Estimated by a model fitted to DFT

{"compound": "o-hafnium(IV) oxide", "space_group": "Pca2₁", "system": "defect pair of lithium incorporated on the hafnium sublattice and tellurium incorporated on the oxygen sublattice", "method": "ML-predicted HSE06", "pair binding energy for (Li_Hf–Te_O)[+3] from Li_Hf[-1] + Te_O[+4] (positive = bound) [eV]": 5.65}